Surrogate-model predictions

With estimated hybrid DFT (HSE06), we obtain for bromine hopping between interstitial positions in zinc-blende CdTe (q=-1) a migration barrier of 0.84 eV.
With ML-predicted hybrid DFT (HSE06), we obtain for the Nᵢ–V_P pair in zinc-blende InP a complex binding energy (positive if bound) for V_P• + Nᵢ′ → (V_P–Nᵢ)× of 2.15 eV.
Calculations on Ta on Hf's site next to Ti on Hf's site in HfO2 in Pca21 with ML-estimated hybrid DFT (HSE06) (remark: shallow levels aren't counted) yield a (-2/-3) level relative to the valence band maximum of 5.43 eV.
Calculations on the Hf_Ga–Ag_Ga pair in beta-Ga₂O₃ in #12 with ML-estimated hybrid DFT (HSE06) (remark: shallow levels aren't counted) yield a (+2/+1) level relative to the valence band maximum of 0.3 eV.
Calculations on the P_Zr–Hf_Zr pair in monoclinic O₂Zr with ML-estimated hybrid DFT (HSE06) (remark: shallow levels aren't counted) yield a (-1/-3) level relative to the valence band maximum of 4.89 eV.
With ML-predicted hybrid DFT (HSE06), we obtain for the Be_Ge–As_Ge pair in diamond-cubic Ge a complex binding energy (positive if bound) for As_Ge• + Be_Ge′′ → (As_Ge–Be_Ge)′ of 0.74 eV.
With surrogate hybrid DFT (HSE06), we obtain for the Re_Zr–C_O pair in ordered Hf₀.₅Zr₀.₅O₂ in #7 (ordered alloy phase) (remark: shallow levels aren't counted) a (+8/+7) level's depth below the conduction band minimum of 3.99 eV.
Calculations on Si on C's site next to interstitial C in C in Fd-3m with ML-hybrid DFT (HSE06) yield a complex binding energy (positive if bound) for Si_C× + Cᵢ× → (Si_C–Cᵢ)× of 1.21 eV.
With ML-estimated hybrid DFT (HSE06), we obtain for the Mg_Si–La_Si pair in β-N₄Si₃ a complex binding energy (positive if bound) for Fermi level at the conduction band minimum of -1.05 eV.
Calculations on the Coᵢ–Al_Ca pair in CaF₂ in #225 with ML-predicted hybrid DFT (HSE06) (remark: shallow levels aren't counted) yield a (+1/0) level relative to the valence band maximum of 7.43 eV.
Calculations on the Beᵢ–Alᵢ pair in theta-Al₂O₃ with surrogate hybrid DFT (HSE06) yield a complex binding energy (positive if bound) for Fermi level at the conduction band minimum of 1.23 eV.
With surrogate hybrid DFT (HSE06), we obtain for interstitial F next to interstitial N in 2H-MoS2 in P63/mmc a complex binding energy (positive if bound) for Fᵢ′ + Nᵢ• → (Fᵢ–Nᵢ)× of 1.03 eV.
With surrogate hybrid DFT (HSE06), we obtain for the Sc_Ga–Na_Ga pair in wurtzite GaN in #186 a complex binding energy (positive if bound) for Na_Ga× + Sc_Ga× → (Na_Ga–Sc_Ga)× of 0.09 eV.
With surrogate hybrid DFT (HSE06), we obtain for the Hf_Sn–Ca_Sn pair in tetragonal rutile O₂Sn a complex binding energy (positive if bound) for Ca_Sn′′ + Hf_Sn× → (Ca_Sn–Hf_Sn)′′ of 0.23 eV.
Calculations on the Fᵢ–Y_In pair in GaInO₄Zn in #10 (ordered alloy phase) with surrogate hybrid DFT (HSE06) yield a complex binding energy (positive if bound) for neutral pair from neutral constituents of 0.52 eV.
Calculations on Hf migration by the vacancy mechanism in AlN in P63mc (wurtzite, on Al's site, paired with a vacancy of Al, charge -2) with surrogate DFT (r2SCAN) yield a migration barrier of 2.65 eV.
Calculations on the Fe_W–Cl_Se pair in 2H-Se₂W with estimated hybrid DFT (HSE06) yield a complex binding energy (positive if bound) for Cl_Se• + Fe_W′′ → (Cl_Se–Fe_W)′ of 1.34 eV.
With ML-hybrid DFT (HSE06), we obtain for Lu on Al's site next to Zn on Al's site in zinc-blende AlAs in F-43m a complex binding energy (positive if bound) for neutral pair from neutral constituents of 0.09 eV.
Calculations on the Se_C–Sc_C pair in zinc-blende CSi with surrogate hybrid DFT (HSE06) yield a complex binding energy (positive if bound) for Sc_C′ + Se_C•• → (Sc_C–Se_C)• of 0.89 eV.
With surrogate hybrid DFT (HSE06), we obtain for the Coᵢ–As_Si pair in Si-I (remark: shallow levels aren't counted) a donor ionization energy (+1/0) of 0.29 eV.
With ML-hybrid DFT (HSE06), we obtain for the Liᵢ–S_N pair in BN in #216 a complex binding energy (positive if bound) for S_N• + Liᵢ• → (S_N–Liᵢ)•• of -0.92 eV.
With ML-DFT (r2SCAN), we obtain for H migration by the interstitial mechanism in NiSi2 in Fm-3m (fluorite-type) a migration barrier of 0.59 eV.
Calculations on the Mg_Ge–Lu_Ge pair in alpha-quartz GeO₂ with ML-estimated hybrid DFT (HSE06) (remark: shallow levels aren't counted) yield a (+1/0) level relative to the valence band maximum of 1.41 eV.
With estimated hybrid DFT (HSE06), we obtain for tin hopping between interstitial positions in zinc-blende GaP (q=+2) a migration barrier of 1.26 eV.
Calculations on the Nᵢ–Ga_Zn pair in B4 OZn with ML-hybrid DFT (HSE06) yield a complex binding energy (positive if bound) for Ga_Zn• + Nᵢ• → (Ga_Zn–Nᵢ)•• of -0.6 eV.
Calculations on Sn on Ge's site next to interstitial O in zinc-blende SiGe in F-43m (an ordered alloy) with estimated hybrid DFT (HSE06) yield a complex binding energy (positive if bound) for neutral pair from neutral constituents of 0.02 eV.
With estimated hybrid DFT (HSE06), we obtain for a pair made of a vanadium interstitial defect and a potassium-for-lanthanum substitution in hexagonal La₂O₃ a complex binding energy (positive if bound) for K_La′′ + vanadiumᵢ••• → (K_La–vanadiumᵢ)• of 1.31 eV.
With ML-predicted hybrid DFT (HSE06), we obtain for the Liᵢ–S_O pair in bixbyite In₂O₃ in #206 (remark: shallow levels aren't counted) a (+5/+3) level relative to the valence band maximum of 0.53 eV.
With surrogate DFT (r2SCAN), we obtain for migration of the S_Se–V_Se pair in zinc-blende SeZn (q=0) a migration barrier of 2.23 eV.
Calculations on the La_Si–Ge_Si pair in zircon-type HfO₄Si with ML-hybrid DFT (HSE06) yield a complex binding energy (positive if bound) for Fermi level at the conduction band minimum of -2.15 eV.
With surrogate hybrid DFT (HSE06), we obtain for the V_As–Nb_Ga pair in CuAu-I ordered In₀.₅Ga₀.₅As (ordered alloy phase) a complex binding energy (positive if bound) for neutral pair from neutral constituents of 0.5 eV.
Calculations on the Ge_Ti–B_Sr pair in antiferrodistortive O₃SrTi with surrogate hybrid DFT (HSE06) yield a complex binding energy (positive if bound) for B_Sr•• + Ge_Ti× → (B_Sr–Ge_Ti)•• of 0.05 eV.